Estimated by a model fitted to DFT

At the ML-predicted HSE06 level, the S_C-Zn_C complex in 4H-carborundum (P63mc, No. 186) shows a binding energy of the complex (energy released on pairing) for Fermi energy at the conduction band edge of 0.84 eV.
According to ML-HSE06, interstitial C next to interstitial Mn in theta-Al2O3 (C2/m) has a binding energy of the complex (energy released on pairing) for C_i⁺² + Mn_i⁺³ ⇌ (C_i-Mn_i)⁺⁵ of -2.53 eV.
At the ML-r²SCAN level, indium hopping between interstitial positions in HfO2 (hafnium(IV) oxide) (Pca21, No. 29) (polar orthorhombic, q=+1) shows a migration barrier of 1.62 eV.